ML estimates for real and hypothetical materials (not calculations):

ML-DFT (r2SCAN) run on LiBS2O8 (space group P2/c, #13) finished: low-frequency dielectric constant = 4.9